LaSn3 (110) [Pm-3m] on top of BeSe (100) [F-43m] was studied in ML-r2SCAN+rVV10, where its interface dipole potential equals -1.06 eV. LaZn5 (0001) [P6/mmm] on top of Ba2NF (10-14) [R-3m] was studied in ML-r2SCAN+rVV10, where its interface dipole potential equals 3.11 eV. Within ML-r2SCAN+rVV10, Si (100) [Fd-3m] on top of Si (111) [Fd-3m] is found to have an interface dipole potential of 0.05 eV. Within ML-r2SCAN+rVV10, I4/mmm Hf3Te2(001) on P4/nmm SnO(001) is found to have an interface dipole potential of 0.02 eV. Within ML-r2SCAN+rVV10, CrB4 (101) [Pnnm] on top of Ba2HfTe4 (001) [I4/mmm] is found to have an interface dipole potential of 1.92 eV. P41212 TeO2(100) on P4/nmm BaHI(001) was studied in ML-r2SCAN+rVV10, where its interface dipole potential equals -0.44 eV. HoTe (100) [Fm-3m] on top of CaO2 (001) [I4/mmm] was studied in ML-r2SCAN+rVV10, where its interface dipole potential equals -0.43 eV. Within ML-r2SCAN+rVV10, PbTiO3 (100) [Pm-3m] on top of Ba3As2O8 (0001) [R-3m] is found to have an interface dipole potential of 2.39 eV. Th3N4 (0001) [R-3m] on top of CuGaSe2 (110) [I-42d] was studied in ML-r2SCAN+rVV10, where its interface dipole potential equals -1.12 eV. Ag2F (01-11) [P-3m1] on top of MgSiN2 (010) [Pna21] was studied in ML-r2SCAN+rVV10, where its interface dipole potential equals -0.17 eV. Cmcm Zr3AlN(001) on R-3m KPrO2(10-14) was studied in ML-r2SCAN+rVV10, where its interface dipole potential equals 2.93 eV. KCl (110) [Fm-3m] on top of HfS3 (001) [P21/m] was studied in ML-r2SCAN+rVV10, where its interface dipole potential equals 0.00 eV. Within ML-r2SCAN+rVV10, Ta5N6 (10-10) [P63/mcm] on top of LaOS (110) [Cmce] is found to have an interface dipole potential of 1.55 eV. GeSe (100) [Pnma] on top of Te2O5 (100) [P21], coincidence cell 3 was studied in ML-r2SCAN+rVV10, where its interface dipole potential equals -1.83 eV. SiC (110) [F-43m] on top of ZnGa2O4 (100) [Fd-3m], coincidence cell 2 was studied in ML-r2SCAN+rVV10, where its interface dipole potential equals 0.03 eV. Within ML-r2SCAN+rVV10, BiOF (001) [P4/nmm] on top of As2S3 (010) [P21/c] is found to have an interface dipole potential of -0.06 eV.